Machine-learning estimates for real and hypothetical materials (not calculations).

We ran ML-r²SCAN shifted to the HSE06 gap on chromic anhydride (Pbcm, no. 57) and found that its birefringence at long wavelengths is 0.198.
We ran ML-r²SCAN shifted to the HSE06 gap on Bi$_2$Hf$_{24}$O$_{51}$ (Pmm2, no. 25) and found that its birefringence at long wavelengths is 0.057.
When LiTi2(PO4)3 (R-3c) is calculated with ML-r²SCAN+U shifted to the HSE06 gap, the birefringence at long wavelengths is 0.0219.
When KNaSe (Pnma, no. 62) is calculated with ML-r²SCAN+rVV10 shifted to the HSE06 gap, the birefringence at long wavelengths is 0.0133.
When Na$_2$HgGeS$_4$ (I$\bar{4}$, no. 82) is calculated with ML-r²SCAN shifted to the HSE06 gap, the birefringence at long wavelengths is 0.064.
We ran ML-r²SCAN shifted to the HSE06 gap on Ba3ZnIrO6 (barium zinc iridium oxide) (#167) and found that its birefringence at long wavelengths is 0.47.
When RbTb$_3$Hf$_2$S$_{11}$ (C2/c, no. 15) is calculated with ML-r²SCAN+rVV10 shifted to the HSE06 gap, the birefringence at long wavelengths is 0.173.
When K4CuAgTe2S (R3m, no. 160) is calculated with ML-r²SCAN shifted to the HSE06 gap, the birefringence at long wavelengths is 0.231.
We ran ML-r²SCAN+U shifted to the HSE06 gap on CsBa2Co2Cl11 (I-4m2) and found that its birefringence at long wavelengths is 0.0270.
We ran ML-r²SCAN+rVV10 shifted to the HSE06 gap on Zn$_2$BiSb(OH)$_{12}$ (P$\bar{3}$, no. 147) and found that its birefringence at long wavelengths is 0.0138.
We ran ML-r²SCAN+rVV10 shifted to the HSE06 gap on AcScS$_3$ (Pnma, no. 62) and found that its birefringence at long wavelengths is 0.033.
We ran ML-r²SCAN+rVV10 shifted to the HSE06 gap on C$_{16}$H$_{15}$IW$_2$ (P$\bar{1}$, no. 2) and found that its birefringence at long wavelengths is 0.160.